Neural-network predictions for possibly hypothetical materials (not calculations)

ML-r2SCAN run on Rh4TaSc3 [I4/mmm], (001) slab finished: γ_surf = 1.90 J/m2
ML-r2SCAN run on GaAg6Ta [Fm-3m], (331) slab finished: γ_surf = 1.13 J/m2
ML-r2SCAN run on MgTa2(P2O7)3 [Pna21] finished: predicted E_gap = 4.20 eV
ML-r2SCAN run on Ni2Sr2P [Pmna] finished: modulus of elasticity in shear = 27.1 GPa
ML-HSE06 run on CrAlO3 [R-3], (0001) slab, from the bulk band edges finished: valence band maximum below the vacuum level = 6.42 eV
ML-r²SCAN+rVV10 with HSE06 band edges run on Pd (111)–wolframite-type ZnWO4 (010) interface finished: electron barrier height = 1.12 eV
ML-r²SCAN+rVV10 with HSE06 band edges run on GeSiS3 [P21/c], Mn on Ge's site (remark: further charges may be stable) finished: (0/-1) CTL above the VBM = 2.40 eV
ML-r²SCAN+rVV10 run on PtSrBaGe [R3m], (12-32) slab finished: E_vac − E_F = 2.69 eV